Machine-learning estimates, not calculations

Within ML-predicted r2SCAN+rVV10, cubic InP(111)A deposited on trigonal Nd$_2$O$_2$S(0001) is found to have a work of separation of 1.02 J/m².